Ca2Y2Ge2O9 [P2/m] was studied in ML-DFT (r2SCAN), where its bulk modulus (K) equals 103 GPa.
Rb2KCoF6 [Immm] was studied in ML-r²SCAN+U, where its bulk modulus (K) equals 41 GPa.
Sn12H8Hf2O6U [Cc] was studied in ML-r²SCAN+rVV10, where its bulk modulus (K) equals 30 GPa.
NaAmO2 [I41/amd] was studied in ML-DFT (r2SCAN), where its bulk modulus (K) equals 85 GPa.
Within ML-DFT (r2SCAN), LaTiW2C3 [Cm] is found to have a bulk modulus (K) of 188 GPa.
ZnLa2GeN [P4/mmm] was studied in ML-DFT (r2SCAN), where its bulk modulus (K) equals 85 GPa.
Within ML-DFT (r2SCAN), Y2(SO3)3 [P63/m] is found to have a bulk modulus (K) of 12 GPa.
Pt2HgSnS4 [Pmn21] was studied in ML-DFT (r2SCAN), where its bulk modulus (K) equals 79 GPa.
Within ML-DFT (r2SCAN), CaLa(BO3)2 [R-3] is found to have a bulk modulus (K) of 88 GPa.
CuCo2F8 [P-1] was studied in ML-r²SCAN+rVV10, where its bulk modulus (K) equals 43 GPa.
Mg2In [Immm] was studied in ML-DFT (r2SCAN), where its bulk modulus (K) equals 45 GPa.
Dy4Rh7Ge6 [Im-3m] was studied in ML-DFT (r2SCAN), where its bulk modulus (K) equals 149 GPa.
Cs3Al2F9 [R-3c] was studied in ML-DFT (r2SCAN), where its bulk modulus (K) equals 28 GPa.
Within ML-DFT (r2SCAN), CaNiRhSn2 [I-4m2] is found to have a bulk modulus (K) of 86 GPa.
V4Nb4Mo [I4/mmm] was studied in ML-DFT (r2SCAN), where its bulk modulus (K) equals 172 GPa.
Within ML-DFT (r2SCAN), BaCu3S4 [Cmm2] is found to have a bulk modulus (K) of 55 GPa.